Estimated by a model fitted to DFT

compound, theory, remark, work of separation [J/m²]
Cd(0001) deposited on ZnAl2O4(001), ML-r2SCAN+rVV10, this method failed a lab check: a work of adhesion's change between two substrates, 0.5
orthorhombic MoO3(100)/rhombohedral CaCN2(01-12), ML-r2SCAN+rVV10, -, 0.5
Fm-3m Al(100) on R-3m KBiS2(11-20), ML-r2SCAN+rVV10, this method failed a lab check: work of separation, 0.7
fcc Ac(100)/orthorhombic Ir2Si(100), ML-r2SCAN+rVV10, -, 4.4
TiN(001) on NaTaO3(120) (orthorhombic perovskite structure), ML-r2SCAN+rVV10, this method failed a lab check: a work of adhesion's change between two substrates, 0.9
half-Heusler LiAlSi(110)/cubic GeTe(110), ML-r2SCAN+rVV10, -, 1.1
α-Al(111)/TiSi2(001) [Fddd], ML-r2SCAN+rVV10, -, 2.8
C40 NbGe2(0001)/α-W(100), ML-r2SCAN+rVV10, -, 4.7
Mo(110) on ZnF2(110) (rutile structure), ML-r2SCAN+rVV10, this method failed a lab check: a work of adhesion's change between two substrates, 1
A15 Nb3Te(100)/L12 VIr3(100), ML-r2SCAN+rVV10, -, 5.1
P63/mmc NbSe2(0001) on Pm-3m MgPd(110), ML-r2SCAN+rVV10, -, 1.6
cubic HoTe(100)/tetragonal SrNb4O6(001), ML-r2SCAN+rVV10, -, 1.7
cubic TiN(100)/antifluorite Ir2P(100), ML-r2SCAN+rVV10, -, 3
Pm-3m Ni3Si(100) on P3121 GeO2(10-11), ML-r2SCAN+rVV10, this method failed a lab check: work of separation, 2.6
monoclinic Ir4Si5(001)/hexagonal Tb(10-10), ML-r2SCAN+rVV10, -, 4
D022 NbGa3(001)/cubic Fe(110), ML-r2SCAN+rVV10, -, 3.8
tetragonal RuIn3(001)/cubic PbTe(100), ML-r2SCAN+rVV10, -, 0.9
α-Ti3AlC2(0001)/cubic Fe4N(100), ML-r2SCAN+rVV10, -, 4.2
tetragonal TiAl3(001)/WC-type ZrTe(10-10), ML-r2SCAN+rVV10, -, 1.9
P63/mmc Zn(0001) on Cmcm YGe3(001), ML-r2SCAN+rVV10, -, 1.3
fcc Au(100)/rhombohedral RbLaS2(10-14), ML-r2SCAN+rVV10, this method failed a lab check: work of separation, 0.9
cubic RuSi(100)/rhombohedral AgInO2(01-12), ML-r2SCAN+rVV10, -, 1.9
C2/m TiO(001) on Fm-3m Ir(111), ML-r2SCAN+rVV10, -, 4
α-Ti2Se(110)/monoclinic Ga2Se3(010), ML-r2SCAN+rVV10, this method failed a lab check: work of separation, 2.4
CsCl-type ThTe(100)/orthorhombic ScGe2(010), ML-r2SCAN+rVV10, -, 4
orthorhombic Cu2GeTe3(010)/hexagonal Re(0001), ML-r2SCAN+rVV10, -, 2.2
tetragonal Nb3Si2(111)/tetragonal MnIr(112), ML-r2SCAN+rVV10, -, 4
tetragonal BaWO4(001)/double perovskite Ca3WO6(001), ML-r2SCAN+rVV10, -, 1.4
cubic V3Sn(100)/orthorhombic antiperovskite Sr3SiO(010), ML-r2SCAN+rVV10, this method failed a lab check: work of separation, 1.9
tetragonal PtS(100)/cubic SrF2(111), ML-r2SCAN+rVV10, -, 0.6
bcc Ra(110)/orthorhombic PdSi(101), ML-r2SCAN+rVV10, -, 1.8
hexagonal WC(10-10)/orthorhombic Ni2Ge(101), ML-r2SCAN+rVV10, -, 3.5